Provenance: each value below was estimated by a machine-learned model emulating the named method, and none was calculated or measured. Some random noise has been added.

If ML-HSE06 is used for substitutional Li on the In site as a nearest neighbour of interstitial Ni in In0.5Ga0.5As, with In and Ga in alternate (001) planes (the real alloy is mostly random) (remark: all defects neutral), the resulting binding energy is about 1.2 eV.
Going by ML-HSE06, the neutral binding energy (referenced to the two isolated neutral defects, positive if pairing is favoured) for the nearest-neighbour pair of one Na atom in an interstitial position and Br on the O sublattice in rock-salt MgO should be about -0.35 eV.
If you need the neutral-state binding energy for the Bi_S substitutional defect and an adsorbed Zr atom side by side in monolayer MoS2, ML-HSE06 gives 1.7 eV.
What does ML-HSE06 give for the binding energy (energy released when two neutral defects form a neutral pair) of the nearest-neighbour configuration of Co substituting for Ga and one S atom in an interstitial position in crystalline InGaZnO4, with Ga and Zn ordered in rows? 1.9 eV.
Using ML-HSE06, we find that the pair binding strength (energy by which the neutral pair lies below its separate neutral constituents) for a single O vacancy next to As substituting for Zn in wurtzite ZnO is 1.14 eV.
For interstitial Pt with a single Bi atom replacing O as its nearest neighbour in HfSiO4, the ML-HSE06 neutral-state binding energy is 5.8 eV.
Estimated pair binding strength (energy by which the neutral pair lies below its separate neutral constituents) for rhombohedral LaAlO3 with a single Ni atom replacing La sitting right next to a single Fe interstitial (ML-HSE06): about 2.5 eV.
With ML-HSE06, the pairing energy (isolated neutral defects minus neutral pair, positive if bound) for the Pd adatom paired with Hf occupying one W site at nearest-neighbour distance in monolayer WSe2 is about 2.5 eV.
ML-HSE06 pair binding energy (neutral charge states, negative if unbound) for a complex of an extra B atom on the monolayer and Sc at a site normally held by Mo at nearest-neighbour separation in monolayer MoSe2: 1.8 eV.
Property: neutral complex binding energy; system: the In_Ti substitutional defect and Ga at a site normally held by Ti side by side in TiO2 (P42/mnm); ML-HSE06 value: 0.1 eV.
The entry for the 1NN complex of a single O interstitial with the Zr interstitial in rutile TiO2 records the ML-HSE06 binding energy (drop in energy from two distant neutral defects to one neutral pair) as about 3.0 eV.
When the first-neighbour pair formed by C at an interstitial site and an interstitial Ag atom in Sc2O3 is treated with ML-HSE06, the neutral-pair binding energy is 3.7 eV.
What does ML-HSE06 give for the binding energy of the nearest-neighbour configuration of an extra O atom between lattice sites and F at a site normally held by O in SiO2 (remark: all defects neutral)? 4.72 eV.
With ML-HSE06, the complex binding energy (sum of the two neutral formation energies minus that of the neutral pair) for monolayer WSe2 with an adsorbed H atom sitting right next to Be at a site normally held by W is 1.6 eV.
[ML-HSE06] The binding energy (separated minus paired, all defects neutral) for ZrO2 in which a single Zr vacancy has captured an extra Fe atom between lattice sites is about 8.4 eV.
In the ML-HSE06 description of zircon, ZrSiO4 containing a single Zn atom replacing Si and one Li atom in place of a host Zr atom as nearest neighbours, the association energy (energy released on pairing, with all species neutral) is -0.3 eV.
For a system consisting of Ga at a site normally held by La directly beside a single Ag atom replacing Al in rhombohedral LaAlO3, the ML-HSE06 association energy (energy released on pairing, with all species neutral) is about 0.96 eV.
